# Neural-network predictions for known or invented materials

1. triclinic LiMnInSe3 (#2): ML-r²SCAN+rVV10 (remark: without LO-TO splitting) highest Γ-point phonon frequency 338 1/cm
2. monoclinic ZrTi3O8 (#3): ML-HSE06 (remark: without LO-TO splitting) highest Γ-point phonon frequency 835 1/cm
3. anticotunnite Na2S: ML-r2SCAN (remark: without LO-TO splitting) highest Γ-point phonon frequency 272 1/cm
4. monoclinic Ti2Al3O8 (#12): ML-r2SCAN (remark: without LO-TO splitting) highest Γ-point phonon frequency 781 1/cm
5. hexagonal CdTe (#176): ML-r²SCAN+rVV10 (remark: without LO-TO splitting) highest Γ-point phonon frequency 166 1/cm
6. RbK3(TeO3)2 (P-3): ML-r²SCAN+rVV10 (remark: without LO-TO splitting) highest Γ-point phonon frequency 778 1/cm
7. monoclinic TlBr2F (#12): ML-r²SCAN+rVV10 (remark: without LO-TO splitting) highest Γ-point phonon frequency 348 1/cm
8. RbMgSb (P4/nmm): ML-r²SCAN+rVV10 (remark: without LO-TO splitting) highest Γ-point phonon frequency 262 1/cm
9. rhombohedral Cu2TiO3 (#160): ML-r2SCAN (remark: without LO-TO splitting) highest Γ-point phonon frequency 734 1/cm
10. UCuO3 (Pnma): ML-r2SCAN (remark: without LO-TO splitting) highest Γ-point phonon frequency 682 1/cm
11. monoclinic MgP2O6 (#15): ML-r2SCAN (remark: without LO-TO splitting) highest Γ-point phonon frequency 1306 1/cm
12. CrO3 (P212121): ML-r2SCAN (remark: without LO-TO splitting) highest Γ-point phonon frequency 1108 1/cm